Estimated by a model fitted to DFT

Within estimated HSE06, the H–Li complex (H_i–Li_i) in β-gallium(III) oxide (space group C2/m) (remark: shallow levels aren't counted) is found to have a transition level (2+/0) above Ev of 4.06 eV.
Within ML-estimated HSE06, the vacancy–O complex (Vac_W–O_i) in 2H-tungsten disulphide (space group P6_3/mmc) (remark: shallow levels aren't counted) is found to have a double acceptor level (-/2-) above Ev of 0.88 eV.
Within estimated HSE06, the As–In complex (AsMo–InMo) in 2H-molybdenum disulphide (remark: shallow levels aren't counted) is found to have an acceptor level (0/-) above Ev of 0.05 eV.
Within estimated HSE06, the Hf–La complex (HfSi–LaSi) in β-silicon nitride (remark: shallow levels aren't counted) is found to have an acceptor level (0/-) above Ev of 1.36 eV.
Within estimated HSE06, the Sn–C complex (Sn_Zn–C_i) in wurtzite zinc(II) oxide (remark: shallow levels aren't counted) is found to have a transition level (2+/0) above Ev of 2.08 eV.
The Au–Ga complex (AuC–GaSi) in 4H-silicon carbide (space group P6_3mc) was studied in ML-estimated HSE06 (remark: shallow levels aren't counted), where its acceptor level (0/-) above Ev equals 1.57 eV.
Within estimated HSE06, the Ba–F complex (BaZn–FSe) in zinc blende ZnSe (remark: shallow levels aren't counted) is found to have a transition level (+/-) above Ev of 2.15 eV.
The Fe–Nb complex (FeAl–NbAl) in w-aluminum nitride was studied in surrogate HSE06 (remark: shallow levels aren't counted), where its donor level (+/0) above Ev equals 3.31 eV.
Within ML-estimated HSE06, the C–F complex (CO–FO) in cassiterite (stannic oxide) (remark: shallow levels aren't counted) is found to have a transition level (3+/0) above Ev of 2.16 eV.
Within ML-HSE06, As on Ga's site next to a vacancy of Ga in zinc-blende GaAs (space group F-43m) (remark: shallow levels aren't counted) is found to have a donor level (+/0) above Ev of 0.09 eV.
The Ca–Se complex (CaHf–SeO) in monoclinic hafnia was studied in surrogate HSE06 (remark: shallow levels aren't counted), where its transition level (4+/2+) above Ev equals 1.18 eV.
The vacancy–Cu complex (Vac_Ge–Cu_i) in zinc blende Si0.5Ge0.5 (an ordered alloy) was studied in ML-predicted HSE06 (remark: shallow levels aren't counted), where its donor level (+/0) above Ev equals 0.07 eV.
N on O's site next to interstitial Co in wurtzite BeO (space group P63mc) was studied in estimated HSE06 (remark: shallow levels aren't counted), where its donor level (+/0) above Ev equals 5.02 eV.
Within ML-HSE06, S on O's site next to Sc on Ti's site in tetragonal SrTiO3 (space group I4/mcm) (remark: shallow levels aren't counted) is found to have a transition level (5+/3+) above Ev of 1.16 eV.
Within ML-predicted HSE06, the Cu–Na complex (Cu_Hf–Na_i) in monoclinic ordered Hf0.5Zr0.5O2 (space group Pc) (an ordered alloy) (remark: shallow levels aren't counted) is found to have a double donor level (2+/+) above Ev of 0.4 eV.
The Ga–Na complex (GaP–NaIn) in zinc blende indium(III) phosphide was studied in ML-HSE06 (remark: shallow levels aren't counted), where its transition level (2+/0) above Ev equals 0.74 eV.